| Compound | Space group | Theory | Refractive index at 589 nm (across c) |
|---|---|---|---|
| Ba$_{2}$Be$_{3}$As$_{2}$O$_{2}$ | #139 | ML-r2SCAN shifted to the HSE06 gap | 2.85 |
| NaTaO$_{3}$ | #127 | ML-r2SCAN shifted to the HSE06 gap | 2.12 |
| K9As2P4Au9 | R-3m | ML-r2SCAN+rVV10 shifted to the HSE06 gap | 3.83 |
| NaGaUCl$_{6}$ | #163 | ML-r2SCAN+U+rVV10 shifted to the HSE06 gap | 1.85 |